A fitted model's guesses for known or invented materials (not simulated directly).

When Y migration by the vacancy mechanism in YCl5 in P21/m (charge: 3, path: the easiest) is calculated with ML-r²SCAN on a learned potential's paths, the E_m is 1.4 eV.

When the TiO2(112) (I41/amd)/rhombohedral Bi2Se3(0001) interface is calculated with ML-r²SCAN+rVV10 (remark: this method failed a lab check), the work of interfacial separation is 0.2 J/m².

We ran ML-HSE06 on Cl on O's site in InVO4 in Cmcm (remark: further charges may be stable) and found that its trap level E_t − E_v (+/0) is 2.8 eV.

We ran an ML model of a dielectric-dependent hybrid + SOC on a β-Al0.75In0.25GaO3/β-AlGaO3 heterostructure on a (010) β-Al0.25In0.25Ga1.5O3 substrate (remark: this method failed a lab check) and found that its band offset VBM(first layer) − VBM(second layer) is 0.0 eV.

We ran ML-r²SCAN+rVV10 on a (10-1)-oriented LiBa2AlO4 surface in P21/m (from the bulk band edges) and found that its ionization energy is 3.7 eV.

We ran ML-r2SCAN on SrMgAg in P-62m and found that its formation enthalpy is -0.2 eV atom⁻¹.

We ran ML-r2SCAN on the Ga–Si antisite pair in Ho3Si2Ga9 in Immm (charge: 0) and found that its site-exchange energy for two neighboring atoms is 0.1 eV.

When glassy Si56W33H11 (2.130 g/cm3) is calculated with ML-r²SCAN+rVV10 (remark: a learned potential made the glass), the formation energy per atom is 0.2 eV atom⁻¹.

When glassy La2O3-Lu2O3-HfO2-Al2O3 (molar ratio 35.8:24.2:33.3:6.7) is calculated with ML-r2SCAN (remark: a learned potential made the glass), the low-frequency dielectric constant is 20.

When a (0001)-oriented TlHBr2 surface in P63/mmc is calculated with ML-r²SCAN+rVV10, the E_surf is 0.2 J/m².

We ran ML-HSE06 + SOC on an Al0.875Ga0.125As0.4375P0.5625/In0.5Al0.3125Ga0.1875P heterostructure on a (110) InP substrate (remark: this method failed a lab check) and found that its band offset CBM(second layer) − CBM(first layer) is 0.1 eV.

We ran ML-DD-RSH-CAM on Eu_Ag in SrAg2Se2 in I41/amd (remark: further charges may be stable) and found that its trap level E_t − E_v (+/0) is 2.6 eV.

We ran ML-r2SCAN on Ni6Ge3As4O22 in I-4m2 (remark: without LO-TO splitting) and found that its highest Γ-point phonon frequency is 887 cm-1.

We ran ML-r2SCAN on RaCaTiO4 in Pbam and found that its CBM effective mass is 1.0 m_e.

We ran ML-r2SCAN on a (221)-oriented Ti2CuSi2 surface in P4/mbm and found that its E_surf is 1.9 J/m².

When amorphous As38Ge15Sn47 is calculated with ML-r²SCAN+rVV10 (remark: a learned potential made the glass), the formation energy per atom is 0.1 eV atom⁻¹.

We ran ML-r²SCAN+rVV10 with HSE06 band edges on Ta(110) on a MgWO4(−111) substrate and found that its electron injection barrier is 0.7 eV.

We ran an ML model of a dielectric-dependent hybrid + SOC on a CaSnO3/Sr0.5Ca0.5ZrO3 heterostructure on a (001) LaLu0.75Y0.25O3 substrate (remark: this method failed a lab check) and found that its band offset CBM(second layer) − CBM(first layer) is 1.9 eV.

We ran an ML model of a learned potential on amorphous Mg59Al29Si12 oxide and found that its mass per unit volume is 2.8 g cm⁻³.

When C10H8CuCl2O6Fe2 in P-1 is calculated with ML-HSE06, the predicted band gap is 3.3 eV.

We ran ML-r²SCAN+U on the (010) surface of Cu3Ga4V6O24 in Cmce and found that its ionization energy is 7.9 eV.

We ran ML-r2SCAN on CdSnAsP in Cc and found that its ε_s is 15.

When the dilute limit of Zn doping in bcc La is calculated with ML-r2SCAN, the solution enthalpy referenced to the pure solute element is -0.1 eV.

We ran ML-r2SCAN on a (001)-oriented Mg3Co4ZnSnGe3 surface in I-4m2 and found that its E_surf is 0.9 J/m².